compound, symmetry, functional, highest polar LO phonon frequency [cm-1]
Al1 La8 N5 S6, C2221, ML-r2SCAN, 628
Ag4 Hg1 Se8 Si2 Zn1, R3m, ML-r2SCAN, 445
Li1 Nd1 Te2, R-3m, ML-r2SCAN+rVV10 and r2SCAN, 252
Ga1 La1 O6 Rh1, P-31c, ML-r2SCAN and HSE06, 682